Hf3Sr4GeO12 in P-1 / ML-DFT-HSE06 / predicted E_g 6.07 eV
Ga2GeO5 in Imm2 / ML-DFT-HSE06 / predicted E_g 4.06 eV
Sr2La4Al3Si2WO18 in P1 / ML-DFT-HSE06 / predicted E_g 2.16 eV
Al25AcO38 in P-6m2 / ML-DFT-HSE06 / predicted E_g 2.92 eV
NpSb2O6 in C2/m / ML-DFT-HSE06 / predicted E_g 2.09 eV
Ta2Cd3O8 in Cmce / ML-DFT-HSE06 / predicted E_g 4.15 eV
K8Sc16Te3Se6 in R-3m / ML-DFT-HSE06 / predicted E_g 0.00 eV
Ag2Te3Se4 in C2/c / ML-DFT-HSE06 / predicted E_g 0.07 eV